Properties predicted by machine learning (not calculations)

Zn(0001) on MoC(10−11) (tungsten carbide structure) | ML-r2SCAN+rVV10 (remark: this method failed a lab check) | interfacial work of separation: 2.4 J m⁻²
two-layer MgAsSe | ML-r2SCAN+rVV10 (remark: this method failed a lab check) | work of adhesion: 0.30 J m⁻²
rhombohedral Ir₈YSr₃ (R3m) | ML-r2SCAN meta-GGA | predicted band gap: 0.0 eV
amorphous Ti57Hf39Si4 oxide | ML-r2SCAN+rVV10 (remark: a learned potential made the glass) | formation energy: -3.5 eV/atom
monoclinic Ga₂ScLi₃O₆ (C2/m) | ML-r2SCAN meta-GGA | predicted band gap: 5.0 eV
tetragonal Ni₆GaAlSc₂Tb₂ (P4₂/nnm) | ML-r2SCAN meta-GGA | heat of formation: -0.5 eV/atom
interface between amorphous Zr₀.₇La₀.₃O₁.₅₉N₀.₁₈ and InGaAs₂ | ML-r2SCAN with hybrid band edges (remark: a learned potential made the glass; this method failed a lab check) | electron injection barrier: 2.3 eV
(101)-oriented tetragonal Au₂Al₅ surface (I4/mmm) | ML-r2SCAN meta-GGA | E_vac − EF: 4.3 eV
monoclinic V₄Ge₂SeO₁₇ (P2₁) | ML-r2SCAN meta-GGA | static dielectric constant κ: 10
monoclinic W₂LaTlO₈ (C2/c) | ML-r2SCAN+rVV10 | predicted band gap: 3.5 eV
hexagonal In₃RhLa₃Ge₂ (P-62m) | ML-r2SCAN meta-GGA | plasma frequency: 2.4 eV
(11-20)-oriented rhombohedral YBi₃O₆ surface (R-3), from the bulk band edges | ML-r2SCAN meta-GGA | VBM depth below vacuum: 4.8 eV
ZrH₂ (112) [I4/mmm]/BiVO₄ (010) [Pbcn] | ML-r2SCAN+rVV10 with HSE06 band edges (remark: this method failed a lab check) | φBn: 0.3 eV
hexagonal Ge₂Pd₃Au₃C₄ (P6₃/mmc) | ML-r2SCAN meta-GGA | plasma frequency: 4.1 eV
(010)-oriented triclinic MgP₂O₆ surface (P-1) | ML-r2SCAN meta-GGA | VBM depth below vacuum: 8.7 eV
C4H7O3N (Pc) | ML-r2SCAN+rVV10 | effective mass (holes): 7 mₑ